Calculated results with some random noise added

beta-Ga2O3 (C2/m), Fe on Ga's site next to Zn on Ga's site
functional: approximate HSE06
(0/1-) thermodynamic transition level below the conduction band edge: 2.38 eV

baddeleyite (ZrO$_{2}$), pair made of a C-for-O substitution and a Ga-for-Zr substitution (CO–GaZr)
functional: approximate HSE06
(2+/1+) thermodynamic transition level below the conduction band edge: 2.26 eV

w-AlN, pair made of a B-for-Al substitution and interstitial N (B$_\text{Al}$–N$_\text{i}$)
functional: approximate HSE06
(0/1-) thermodynamic transition level below the conduction band edge: 2.81 eV

cubic Y2O3 (Ia-3), Al on Y's site next to Al on Y's site
functional: approximate HSE06
remark: the host may rearrange around Al_Y–Al_Y(+2)
(2+/1+) thermodynamic transition level below the conduction band edge: 5.05 eV

HfZrO4 (Pc), La on Hf's site next to Mg on Hf's site, an ordered alloy
functional: approximate HSE06
(1-/3-) thermodynamic transition level below the conduction band edge: 3.66 eV

4H-SiC, pair made of an As-for-Si substitution and interstitial H (As$_\text{Si}$–H$_\text{i}$)
functional: approximate HSE06
(2+/0) thermodynamic transition level below the conduction band edge: 2.03 eV

B4 ZnO, pair made of an Ag-for-Zn substitution and a Mg-for-Zn substitution (AgZn–MgZn)
functional: approximate HSE06
(1+/0) thermodynamic transition level below the conduction band edge: 2.04 eV

cubic C (Fd$\bar{3}$m, no. 227), pair made of substitutional N and substitutional Sn (NC–SnC)
functional: approximate HSE06
(1+/0) thermodynamic transition level below the conduction band edge: 1.82 eV